Surrogate-model predictions

wurtzite AlN (P63mc), nearest-neighbour pair of the Mg_Al substitutional defect and N at an interstitial site by ML-HSE06 → association energy for Mg_Al(-1) + N_i(-3) → Mg_Al–N_i(-4) -1.18 eV
HfO2 (Pca21), extra F atom between lattice sites paired with substitutional B on the Hf site at nearest-neighbour distance by surrogate HSE06 → reaction energy gain for B_Hf(-3) + F_i(-1) → B_Hf–F_i(-4) 0.28 eV
α-Al2O3, complex of Be replacing an Al atom and substitutional N on the O sublattice by estimated HSE06 → energy lowering upon pairing, Be_Al(-1) + N_O(-1) → Be_Al–N_O(-2) -0.74 eV
wurtzite GaN (P63mc), Fe at an interstitial site paired with Si at a site normally held by Ga at nearest-neighbour distance by ML-predicted HSE06 → energy released by the reaction Si_Ga(+1) + Fe_i(+2) → Si_Ga–Fe_i(+3) -1 eV
4H-SiC, substitutional chromium on the silicon sublattice paired with a ruthenium atom occupying a carbon site by ML-predicted HSE06 → binding energy for E_F pinned at the conduction band's bottom 1.31 eV
silicon, nearest-neighbor pair of interstitial Mn and Ag on the Si site by ML-predicted HSE06 → complex binding energy, Ag_Si(0) + Mn_i(+1) → Ag_Si–Mn_i(+1) 1.4 eV
beta-Ga2O3 (C2/m), Mo occupying one Ga site and Mo occupying one Ga site on neighbouring sites by surrogate HSE06 → pair binding energy (Mo_Ga(+1) + Mo_Ga(+2) → Mo_Ga–Mo_Ga(+3)) -0.65 eV